Surrogate-model predictions

* β-W(111) on cubic LaMg2(111): estimated r2SCAN+rVV10 work of separation 3.4 J/m²
* pyrite-type PdAs2(100) on cubic YPd3(110): estimated r2SCAN+rVV10 work of separation 2.6 J/m²
* cubic Ba3SnO(110) on cubic TbHg(100): estimated r2SCAN+rVV10 work of separation 1.2 J/m²
* P-6m2 MoC(11-20) on Pnma IrGe(001): estimated r2SCAN+rVV10 work of separation 3.2 J/m²
* L12 ThRh3(111) on cubic CoAl2O4(111): estimated r2SCAN+rVV10 (remark: this method failed a lab check: work of separation) work of separation 2.5 J/m²
* cubic FeNi3(100) on trigonal BaMg2Bi2(0001): estimated r2SCAN+rVV10 (remark: this method failed a lab check: work of separation) work of separation 1.8 J/m²
* tetragonal WSi2(001) on orthorhombic SrGa2Te4(010): estimated r2SCAN+rVV10 (remark: this method failed a lab check: work of separation) work of separation 0.7 J/m²
* Ca(001) coating on C49-type HfSi2(111): estimated r2SCAN+rVV10 (remark: this method has passed no lab check, and failed one on pairs that react) work of separation 2.3 J/m²
* fcc Pt(111) on monoclinic Ni3Sn4(20-1): estimated r2SCAN+rVV10 work of separation 3.2 J/m²
* cubic V3Ge(110) on hexagonal VB2(10-12): estimated r2SCAN+rVV10 work of separation 5.5 J/m²
* orthorhombic Pt2Ge3(001) on trigonal SrZn2P2(0001): estimated r2SCAN+rVV10 (remark: this method failed a lab check: work of separation) work of separation 1.1 J/m²
* Tl(0001) on YF3(111) (β-YF3 structure): estimated r2SCAN+rVV10 (remark: this method failed a lab check: a work of adhesion's change between two substrates) work of separation 0.4 J/m²